Calculated results with some random noise added

crystal	space group	system	method	remark	result
monoclinic HfO2	-	C(O)–Sr(Hf) center	approximate DFT-HSE06	the host may rearrange around C_O–Sr_Hf(+1)	(2+/1+) thermodynamic transition level above the valence band edge 3.19 eV
θ-Al2O3	C2/m	V(O)–H(i) center	approximate DFT-HSE06	the atom fills the vacancy	(3+/1+) thermodynamic transition level above the valence band edge 1.86 eV
m-O2Zr	-	Cl(O)–Ge(Zr) center	approximate DFT-HSE06	Cl_O–Ge_Zr(+5) may not be converged; the host may rearrange around Cl_O–Ge_Zr(+5)	(5+/1+) thermodynamic transition level above the valence band edge 0.4 eV